Machine-learning estimates, not calculations

monoclinic HfO2 (P21/c), nearest-neighbour configuration of N at an interstitial site and an extra Ni atom between lattice sites by ML-estimated HSE06 (remark: shallow levels aren't counted) → +1/0 level, VBM-referenced 2.56 eV
4H-SiC, vacancy-mediated Hf_Si (V_Si partner) [+4] by ML-estimated r2SCAN → rate-limiting migration barrier 4.34 eV